ML-r2SCAN with HSE06 band edges predicts that the C_O defect in Sr₂ZnSnO₅ (space group Cmc2₁, No. 36) (remark: further charges may be stable) has a transition level above valence band (+1/0) of 2.25 eV. ML-RPBE predicts that the (001) surface of HfCu6Al6 (space group Immm) has an adsorption energy of N by RPBE of -1.06 eV. ML-r2SCAN+rVV10 predicts that non-crystalline 66Bi₂O₃–34Na₂O (mol%) (remark: a learned potential made the glass) has a density of 7.00 g/cm³. ML-HSE06 with spin-orbit coupling where it matters, averaged at 300 K, over all directions predicts that MgCd₂Te₃ (space group Cmc2₁, No. 36) (carriers: holes) has a mean hole mass in HSE06 of 0.77 mₑ. ML-r²SCAN predicts that one platinum and one hafnium atom with their lattice sites swapped in ordered Hf₀.₅Ti₀.₅Pt₂Zn (space group P2/m, No. 10) (charge: 0) has an energy to exchange two nearby atoms of 1.94 eV. ML-r2SCAN+rVV10 with HSE06 band edges gives cubic potassium magnesium fluoride (100) on a cubic gallium arsenide (111)A substrate, fit 2 a valence offset (film less substrate) of -5.36 eV. ML-r2SCAN, quasi-harmonic to first order gives La₂CdIn₅ (space group I4/mmm, No. 139) a mean linear thermal expansion at 300 K by r2SCAN of 17.5 10⁻⁶/K. an ML model of a dielectric-dependent hybrid+SOC predicts that lanthanum scandate/BaSn₀.₅Ge₀.₅O₃ on a (001) BaHf₀.₅Sn₀.₅O₃ substrate (remark: this method failed a lab check) has a hole barrier from the first layer into the second of 0.05 eV. ML-r2SCAN with HSE06 band edges predicts that EuSi2 on GaN(000-1) (remark: this method failed a lab check) has an electron barrier of 0.71 eV. ML-r²SCAN gives ScMnY (space group F-43m) a plasma frequency of 2.49 eV. ML-r²SCAN predicts that Sc₁₁Ga₂₀CrO₄₈ (space group P1, No. 1) has an electron effective mass of 3.0 electron masses. ML-r2SCAN+rVV10 predicts that non-crystalline 84.4TiO₂–9.2Bi₂O₃–6.4P₂O₅ (mol%) (remark: a learned potential made the glass) has a density of 4.66 g/cm³.